Surrogate-model predictions

ML-HSE06 predicts that the Mn_Hf-Sc_Hf associate in m-hafnia has a binding energy (positive if they attract) (between neutral defects) of 0.89 eV.